ML-r2SCAN with spin–orbit coupling predicts that CsAgCu2S2 [C2/m] has a band gap E_g including spin-orbit coupling (r2SCAN) of 1.8 eV.
ML-r2SCAN with spin–orbit coupling predicts that Na4ZnTeO6 [I222, orthorhombic] has a band gap E_g including spin-orbit coupling (r2SCAN) of 2.7 eV.